These calculated values have been blurred a little, so none is exact.

We consider V_Ta-mediated Mo_Ta diffusion in bcc Ta, for which the approximate r2SCAN vacancy formation energy is about 3.05 eV.
For the vacancy formation energy of V_Ta-mediated Co_Ta diffusion in bcc Ta, approximate r2SCAN yields 3.0 eV.
The approximate r2SCAN value of the vacancy formation energy for V_Pt-mediated Ag_Pt diffusion in fcc Pt is 0.7 eV.
Q: What is the approximate r2SCAN vacancy formation energy for V_Ru-mediated Sn_Ru diffusion in hcp Ru? A: about 3.1 eV.
For a system consisting of V_Ir-mediated Zn_Ir diffusion in fcc Ir, the approximate r2SCAN vacancy formation energy is 1.86 eV.
In approximate r2SCAN, the vacancy formation energy associated with V_Au-mediated Mn_Au diffusion in fcc Au is 0.8 eV.
At the approximate r2SCAN level, the vacancy formation energy for V_Au-mediated Pt_Au diffusion in fcc Au is 0.5 eV.
Estimated vacancy formation energy for Ru migration by the vacancy mechanism in Rh (Fm-3m, fcc, on Rh's site, paired with a vacancy of Rh) (approximate r2SCAN): about 1.90 eV.
Entry for vacancy-mediated vanadium diffusion on the gold sublattice in fcc Au: approximate r2SCAN vacancy formation energy = about 1.04 eV.
Note on Re migration by the vacancy mechanism in Mo (Im-3m, bcc, on Mo's site, paired with a vacancy of Mo): vacancy formation energy with approximate r2SCAN is about 3.32 eV.
With the approximate r2SCAN functional, the vacancy formation energy for V_Ta-mediated Mo_Ta diffusion in bcc Ta works out to about 2.92 eV.
Here the vacancy formation energy for W migration by the vacancy mechanism in Cu (Fm-3m, fcc, on Cu's site, paired with a vacancy of Cu) is given by approximate r2SCAN as 1.21 eV.
Approximate r2SCAN | V_W-mediated Mn_W diffusion in bcc W | vacancy formation energy | about 3.6 eV
Q: What is the approximate r2SCAN vacancy formation energy for V_Ag-mediated Zn_Ag diffusion in fcc Ag? A: about 1.09 eV.
At the approximate r2SCAN level, the vacancy formation energy for V_Ir-mediated Cu_Ir diffusion in fcc Ir is about 1.3 eV.
